The following values are all machine-learning estimates of the named functional's results, rather than calculations or measurements. Some random noise has been added.

For the interfacial dopant segregation energy of an extra Sc atom between lattice sites located at the Si(001)/TaGe2 boundary (remark: an idealized interface), estimated r2SCAN yields -2.0 eV.
The relaxed work of adhesion for a film of TiN(001) on Si-ended A15-type V3Si(111) with 9.7 atoms/nm² of N at the interface (remark: not checked against measurements), according to estimated r2SCAN, is 0.5 J/m².
Method: estimated HSE06; property: pair binding strength (energy by which the neutral pair lies below its separate neutral constituents); structure: the first-neighbour pair formed by one Sc atom in an interstitial position and one Nb atom in an interstitial position in SiGe (F-43m); value: about 1.8 eV.
With exchange and correlation described by estimated r2SCAN, the relaxed separation work (lower of the values for leaving the impurity on the film or on the substrate) for YOF(0001) (rhombohedral oxyfluoride structure) coated with Bi(0001), with C impurities at 2.7e14 cm⁻² at the boundary (remark: not checked against measurements) is about 0.2 J/m2.
Applied to Pb(111)/B-ended VB2(0001) (aluminium diboride structure) with B at 8.6 atoms per nm² between film and substrate (remark: this method has passed no lab check, and failed one on pairs that react), estimated r2SCAN+rVV10 gives the relaxed work of separation (cost per unit area of detaching the film, with the impurity on the more favourable face) as 1.51 J/m².
Method: estimated r2SCAN; property: relaxed separation work (lower of the values for leaving the impurity on the film or on the substrate); structure: the Pb(111)/Hf-ended HfB2(0001) (aluminium diboride structure) junction incorporating 13.1 S atoms per square nanometre (remark: not checked against measurements); value: about 0.93 J/m2.
Checked the estimated r2SCAN work of separation for the Pb(001)/TaN-ended TaN(11-21) (ε-TaN structure) stack with 1.11 ML of C between the layers (remark: not checked against measurements) and got about 0.9 J/m2.
In estimated HSE06, the pair binding energy associated with a defect pair in Si (Fd-3m) with an interstitial Ni atom next to interstitial vanadium (remark: all defects neutral) is 1.1 eV.
In estimated r2SCAN, the relaxed work of separation (cost per unit area of detaching the film, with the impurity on the more favourable face) associated with the Pd(111)/baddeleyite-type ZrO2(111) boundary decorated with a sheet density of 8.1e14 B atoms per cm² (remark: not checked against measurements) is 0.9 J/m².
The value we adopt for the estimated HSE06 association energy (energy released on pairing, with all species neutral) of a pair of adjacent defects in MgO (Fm-3m) comprising interstitial Cr and the Cl interstitial is 7.01 eV.
For the relaxed adhesion energy (work per area to split the interface, minimized over which surface keeps the impurity) for Sb(0001)/TiSi2(001) (C54 structure) with a sheet density of 1.2e15 N atoms per cm² between film and substrate (remark: not checked against measurements), the estimated r2SCAN value is about 0.4 J/m2.
Method: estimated HSE06; property: full dissociation energy (cost of separating the cluster into a vacancy and individual dopants, all neutral); structure: the SSb2V complex in Si (Fd-3m); value: about 5.96 eV.
Estimated relaxed film-substrate work of separation for the Ag(111)/InTaO4(010) (wolframite structure) stack with 4.7 N atoms per square nanometre between the layers (remark: this method failed a lab check: a work of adhesion's change between two substrates) (estimated r2SCAN+rVV10): 0.42 J/m².
If you need the sequential binding energy (energy with which the preformed neutral cluster holds one further neutral interstitial) for B at an interstitial site attached to a cluster of two P substituted next to a vacancy in silicon, estimated HSE06 gives 5.4 eV.
When a defect pair in GaAs (F-43m) with Ta at a site normally held by Ga next to interstitial Hf is treated with estimated HSE06, the neutral complex binding energy is 1.5 eV.
In the estimated r2SCAN description of a substitutional Zn atom at the boundary between Ge(110) and a film of Mo3Ge (remark: an idealized interface), the segregation energy (negative when the best interface site is more stable than a site inside the semiconductor) is about -1.0 eV.
Question: For the 1NN complex of H occupying one O site with Cl occupying one O site in zircon, ZrSiO4, what is the complex binding energy (sum of the two neutral formation energies minus that of the neutral pair) in estimated HSE06? Answer: 2.72 eV.
With exchange and correlation described by estimated HSE06, the neutral-state binding energy for the first-neighbour pair formed by a single Cr interstitial and Cr substituting for Ge in SiGe, ordered as zinc blende (the real alloy is random) is 2.53 eV.
